Surrogate-model predictions

{"compound": "CaF2", "space_group": "Fm-3m", "system": "nearest-neighbour configuration of substitutional Cu on the Ca site and one Sr atom in place of a host Ca atom", "method": "ML-predicted HSE06", "remark": "shallow levels aren't counted", "transition level above valence band (0/-1) [eV]": 3.62}
{"compound": "monoclinic HfO2", "space_group": "P21/c", "system": "Ta on the Hf site paired with Ti replacing a Hf atom", "method": "estimated HSE06", "remark": "shallow levels aren't counted", "transition level for +1/0 relative to the VBM [eV]": 3.48}